Wherever a method is named below, the value is a machine-learned estimate of what it would give, not a calculation or measurement. Some random noise has been added.

For Ti (hcp) on Si(110) with a single Ru interstitial at the interface (remark: an idealized interface), the ML-predicted r2SCAN segregation energy (best interface site versus semiconductor bulk, negative values favour pile-up) is -2.2 eV.
The minimum segregation energy (interface minus semiconductor interior, at the most favourable site) for a single Hf interstitial at the buried interface of CaGe (CrB type)-covered Si(110) (remark: an idealized interface), according to ML-predicted r2SCAN, is about -1.6 eV.
The segregation energy (minimum dopant energy over interface sites minus its energy within the semiconductor) obtained with ML-predicted r2SCAN for C on a host lattice site at the plane of contact between WGe2 and Si(110) (remark: an idealized interface) is -0.3 eV.
We consider a substitutional Sn atom at the interface that Ge(111) forms with PdSi (remark: an idealized interface), for which the ML-predicted r2SCAN interface segregation energy is -0.61 eV.
In this work, the interface segregation energy (lowest-energy interface site minus semiconductor bulk site) for the LaGe/Si(111) interface with Ge at a site normally held by Si (remark: an idealized interface) at the ML-predicted r2SCAN level is -0.7 eV.
In ML-predicted r2SCAN, the dopant segregation energy associated with an interface between Lu and Si(110) containing the Be-on-Si substitution (remark: an idealized interface) is -1.4 eV.
The ML-predicted r2SCAN result for the dopant segregation energy (positive if the dopant prefers the semiconductor interior to every interface site) of the Ru interstitial at the junction of amorphous Sc0.9Hf0.1O1.55 and Si(001) (remark: an idealized interface; a learned potential made the glass) is -0.30 eV.
Note that the ML-predicted r2SCAN interfacial segregation energy for the Fe interstitial at the interface that Ge(110) forms with YPt3 (remark: an idealized interface) is -2.2 eV.
For a system consisting of the Zr_i defect at the Ge(001) face beneath a layer of Au (remark: an idealized interface), the ML-predicted r2SCAN interface segregation energy (referenced to the dopant inside the semiconductor, negative if the best interface site attracts it) is -3.67 eV.
Here the interface segregation energy (referenced to the dopant inside the semiconductor, negative if the best interface site attracts it) for the Co_i defect at the buried interface of WC-covered Si(001) (remark: an idealized interface) is given by ML-predicted r2SCAN as about -2.13 eV.
Density functional theory with ML-predicted r2SCAN puts the segregation energy for an interface between Ca (fcc) and Si(110) containing an interstitial vanadium atom (remark: an idealized interface) at -2.4 eV.
ML-predicted r2SCAN | an interstitial Cu atom at the boundary between Si(001) and a film of amorphous HfTiO4 (remark: an idealized interface; a learned potential made the glass) | minimum segregation energy (interface minus semiconductor interior, at the most favourable site) | -0.4 eV
In this work, the bulk-to-interface segregation energy for S at an interstitial site at the interface that Si(110) forms with ErBi (remark: an idealized interface) at the ML-predicted r2SCAN level is -3.7 eV.
In the case of the amorphous SiO1.22N0.52/Si(001) interface with Ge on a host lattice site (remark: an idealized interface; a learned potential made the glass), the dopant segregation energy (best interface site relative to the semiconductor interior, negative if the interface is preferred) from ML-predicted r2SCAN is -0.1 eV.
